gallium nitride (space group P6₃mc), Mg_Ga, in the growth that favours it most / ML-r2SCAN with HSE06 band edges (remark: further charges may be stable) / defect formation energy E^f for a mid-gap Fermi level 0.83 eV